Surrogate-model predictions

[estimated HSE06] alpha-quartz GeO2, Sc-on-Ge substitution adjacent to one Li atom in place of a host Ge atom (remark: shallow levels aren't counted): ε(-2/-3) referenced to the valence band edge = 4.09 eV
[surrogate HSE06] monoclinic HfO2, La substituting for Hf next to Ni at a site normally held by Hf (remark: shallow levels aren't counted): transition level for +1/0 relative to the VBM = 0.42 eV
[ML-HSE06] β-Si3N4, substitutional C on the N sublattice next to Na substituting for Si (remark: shallow levels aren't counted): E(-2/-3) − E_VBM = 3.92 eV
[surrogate DFT-HSE06] zinc-blende indium phosphide (F4̄3m, No. 216), vanadium in an interstitial position paired with In-site C (remark: shallow levels aren't counted): transition level above valence band (+2/+1) = 0.87 eV
[ML-predicted HSE06] α-Al2O3, V_Al vacancy paired with the Al vacancy (remark: shallow levels aren't counted): ε(+1/0) above the valence band maximum = 0.92 eV
[ML-estimated HSE06] w-AlN, Cd on Al's site next to Ga on Al's site (remark: shallow levels aren't counted): 0/-1 level, VBM-referenced = 0.96 eV
[estimated HSE06] orthorhombic Si2N2O, nearest-neighbour pair of the F interstitial and one Al atom in place of a host Si atom (remark: shallow levels aren't counted): transition level for 0/-1 relative to the VBM = 1.6 eV
[surrogate HSE06] litharge-type SnO, Na_Sn substitutional defect next to C at a site normally held by Sn (remark: shallow levels aren't counted): +1/-1 charge-state transition energy above the VBM = 0.46 eV
[ML-estimated HSE06] bulk hexagonal BN, first-neighbour pair formed by a single Al atom replacing B and substitutional Ti on the B site (remark: shallow levels aren't counted): position of the -1/-2 level above the VBM = 5.34 eV
[ML-estimated HSE06] 3C-SiC (F-43m), complex of an empty Si lattice site and the Pt-on-Si substitution at nearest-neighbour separation (remark: shallow levels aren't counted): ε(-1/-2) above the valence band maximum = 1.79 eV
[ML-HSE06] wurtzite GaN, Br on N's site next to interstitial H (remark: shallow levels aren't counted): transition level above valence band (+3/+1) = 1.58 eV
[ML-HSE06] diamond, Al_C-O_i complex (remark: shallow levels aren't counted): 0/-1 ionization level above the VBM = 2.04 eV
[estimated HSE06] anatase TiO2 (I41/amd), Al on Ti's site next to La on Ti's site (remark: shallow levels aren't counted): thermodynamic charge transition level (0/-1) from the valence band = 1.27 eV
[surrogate HSE06] baddeleyite (ZrO2), F-on-O substitution directly beside substitutional Ga on the O site (remark: shallow levels aren't counted): +4/+2 charge-state transition energy above the VBM = 2.56 eV
[ML-estimated HSE06] low quartz (SiO2), Sc_Si-Na_i complex (remark: shallow levels aren't counted): 0/-2 thermodynamic level (from VBM) = 7.4 eV
[ML-HSE06] fluorite CaF2, W on Ca's site next to interstitial Be (remark: shallow levels aren't counted): ε(0/-1) above the valence band maximum = 8.04 eV
[ML-predicted HSE06] InGaZnO4 (P2/m), complex of lanthanum substituting for zinc and phosphorus substituting for gallium, an ordered alloy (remark: shallow levels aren't counted): +3/+1 level relative to the VBM = 2.52 eV
[estimated HSE06] rutile SnO2, P on O's site next to S on O's site (remark: shallow levels aren't counted): ε(+5/+3) referenced to the valence band edge = 1 eV
[ML-estimated HSE06] fluorite CeO2, Y_Ce-V_O complex (remark: shallow levels aren't counted): location of ε(+1/0) above the valence band edge = 2.95 eV
[estimated HSE06] β-Ga2O3, Mg atom occupying a Ga site next to an extra, interstitial Na atom (remark: shallow levels aren't counted): ε(+1/0) referenced to the valence band edge = 0.44 eV
[ML-HSE06] bixbyite In2O3 (Ia-3), Mn on In's site next to Ti on In's site (remark: shallow levels aren't counted): ε(+2/+1) − E_V = 1.12 eV
[ML-estimated HSE06] hexagonal La2O3 (P-3m1), interstitial K beside a C atom occupying an O site (remark: shallow levels aren't counted): thermodynamic 0/-1 level above the valence band = 3.42 eV
[ML-predicted HSE06] HfZrO4 (Pc), Li_Hf-N_O complex, an ordered alloy (remark: shallow levels aren't counted): location of ε(+4/+2) above the valence band edge = 1.31 eV
[ML-predicted HSE06] cubic Y2O3, one Zn atom in place of a host Y atom and Si occupying one O site on neighbouring sites (remark: shallow levels aren't counted): E(+3/+1) − E_VBM = 2.98 eV
[surrogate HSE06] cuprite Cu2O, La at a Cu site paired with substitutional Sb on the Cu sublattice (remark: shallow levels aren't counted): +3/+2 level relative to the VBM = 0.2 eV
[ML-predicted HSE06] rhombohedral LaAlO3, extra Fe atom between lattice sites next to Na occupying one Al site (remark: shallow levels aren't counted): E(+4/+3) − E_VBM = 0.17 eV
[estimated HSE06] cubic GaSb, Sn-on-Ga substitution next to a single As atom replacing Sb (remark: shallow levels aren't counted): +1/-1 thermodynamic level (from VBM) = 0.75 eV
[ML-estimated HSE06] MgO (Fm-3m), Be interstitial and Y occupying one Mg site side by side (remark: shallow levels aren't counted): transition level above valence band (0/-1) = 6.49 eV
[estimated HSE06] hafnon, HfSiO4, Mo_Hf-Na_Hf complex (remark: shallow levels aren't counted): ε(+1/-1) referenced to the valence band edge = 0.99 eV
[ML-HSE06] wurtzite ZnO, F_O-N_O complex (remark: shallow levels aren't counted): position of the +4/+1 level above the VBM = 0.04 eV
[ML-estimated DFT-HSE06] C-type O₃Sc₂, complex formed by the vanadium interstitial and Te replacing O (remark: shallow levels aren't counted): transition level above valence band (0/-1) = 5.12 eV